Values estimated by a neural network for possibly hypothetical materials (not simulated directly)

ML-r2SCAN+rVV10 run on amorphous Ti42Ta40La18 oxide (remark: a learned potential made the glass) finished: formation energy per atom (E_form) = -3.30 eV per atom
ML-r2SCAN+U and HSE06 run on Na₂Co(SeO₄)₂·2H₂O [#2] finished: static relative permittivity = 6.8
ML-HSE06 + SOC run on Cd₀.₉₃₇₅Zn₀.₀₆₂₅Te/Hg₀.₀₆₂₅Zn₀.₈₁₂₅Mg₀.₁₂₅Te heterostructure, (001) orientation, at the in-plane lattice constant of Al₀.₇₅Ga₀.₂₅As₀.₁₈₇₅Sb₀.₈₁₂₅ (remark: this method failed a lab check) finished: conduction band discontinuity ΔEc (positive if higher in the second layer) = 0.50 eV
ML-r2SCAN+rVV10 run on Cs11Be2Ga3P8 [Pnma], (001) surface, from the bulk band edges finished: ionisation energy = 1.95 eV
ML-DFT-HSE06 run on GeTi [#225] finished: estimated energy gap = 0.00 eV
an ML model of a learned potential run on amorphous 83.7GeO₂-12.8Y₂O₃-3.5Ta₂O₅ (mol%) finished: mass per unit volume = 4.12 g/cm³
ML-DFT-r2SCAN run on amorphous Co51B18Fe11Nb20 (remark: a learned potential made the glass; the modulus is about 15% above a fully relaxed glass's) finished: Young's modulus = 178 GPa
ML-DFT-r2SCAN run on AlPSZn [#160], (011̄5)-oriented surface finished: ionisation energy = 5.84 eV
ML-DFT-r2SCAN run on GeS₃ [#12], (100)-oriented surface finished: ionisation energy = 6.33 eV
ML-r2SCAN+D3 run on a-As₄₅S₅₅ (remark: a learned potential made the glass) finished: formation energy per atom (ΔEf) = -0.05 eV per atom
ML-DFT-r2SCAN run on Zn₁₂Zr [#139], (105)-oriented surface finished: E_surf = 1.25 J/m²
ML-DFT-r2SCAN run on VCoSi/InP(100) Schottky contact finished: interfacial energy σ = 1.29 J/m²
ML-r2SCAN with HSE06 band edges run on SSe₇Zn₈ [#216], N dopant on a Se site (N_Se), in the growth limit that most favours this defect (remark: further charges may be stable) finished: E_form (EF at midgap) = 1.60 eV
ML-DFT-r2SCAN run on Sn on AlGaAs2(001) finished: interfacial energy σ = 0.46 J/m²
ML-RPBE run on Ni₁₄Ta₂TeTiZr₂ [#115], (001)-oriented surface finished: DFT (RPBE) adsorption energy for S* = 0.65 eV
ML-r2SCAN+rVV10 run on Rb₄SiTe₄ [#137] finished: electron band mass = 0.83 mₑ